Machine-learning estimates, not calculations

{"compound": "BN", "space_group": "F-43m", "system": "bromine migration by the vacancy mechanism, zinc-blende, on N's site, paired with a vacancy of N, charge +1", "method": "ML-HSE06", "migration barrier [eV]": 7.58}
{"compound": "polar orthorhombic HfO2", "system": "substitutional Cu on the Hf sublattice paired with an Y atom occupying a Hf site", "method": "ML-predicted HSE06", "pair binding energy (Cu_Hf(-1) + Y_Hf(-1) → Cu_Hf–Y_Hf(-2)) [eV]": 0.27}